Properties predicted by machine learning for materials that may not exist

Compound  Symmetry  Functional  Highest infrared-active longitudinal optical mode frequency [cm-1]
SrCa4S5  C2/m  ML-r2SCAN+rVV10 and r2SCAN  343
Zn2TeSe  P3m1  ML-r2SCAN and r2SCAN+rVV10  232
BaAu2AlSeS3  P1  ML-r2SCAN+rVV10 and r2SCAN  457
Ra2FeNbO6  Fm-3m  ML-r2SCAN+U and HSE06  678
Zn2FeGaO6  P1  ML-r2SCAN+U and HSE06  708
CaIn2Te4  Cccm  ML-r2SCAN+rVV10 and r2SCAN  196
CdZn2Se3  Cc  ML-r2SCAN and r2SCAN+rVV10  241
CsNaTe  P21212  ML-r2SCAN and r2SCAN+rVV10  181